Estimated by a model fitted to DFT

F-43m NiMnSb(100) on I-43d Y2C3(100)
functional: estimated r2SCAN+rVV10
work of separation: 2.39 J/m²

Ru(0001)/BaO-terminated cubic perovskite-type BaTiO3(001)
functional: estimated r2SCAN+rVV10
remark: this method failed a lab check: a work of adhesion's change between two substrates
work of separation: 0.87 J/m²

Fm-3m Ir2P(110)/Fd-3m HfW2(110) interface
functional: estimated r2SCAN+rVV10
work of separation: 5.7 J/m²

Pbcn Mo2C(010)/Pbcn Rh2O3(010) interface
functional: estimated r2SCAN+rVV10
remark: this method failed a lab check: work of separation
work of separation: 4.11 J/m²

P63/mcm Ti5Si3(10-10)/Pnma MoGe2(100) interface
functional: estimated r2SCAN+rVV10
work of separation: 3.81 J/m²

Cmcm FeAl6(001)/R-3 SbI3(0001) interface
functional: estimated r2SCAN+rVV10
remark: this method failed a lab check: work of separation
work of separation: 0.65 J/m²

P42/mnm TaO2(100)/R-3m HgIn(11-20) interface
functional: estimated r2SCAN+rVV10
work of separation: 0.54 J/m²

P63/mmc Be(10-11) on I4/mmm WSi2(101)
functional: estimated r2SCAN+rVV10
work of separation: 3.4 J/m²